Predictions of a model fitted to DFT for possibly hypothetical materials (not simulated directly)

ML-HSE06 hybrid DFT run on PtThTe2 in P3m1, No. 156, Th vacancy (V_Th) (remark: further charges may be stable) finished: transition level below conduction band (0/-1) = 0.85 eV
ML-DD-RSH-CAM run on RbK3(SeO3)2 in P-3, No. 147, Se-on-K antisite (Se_K) (remark: further charges may be stable) finished: transition level below conduction band (0/-1) = 2.97 eV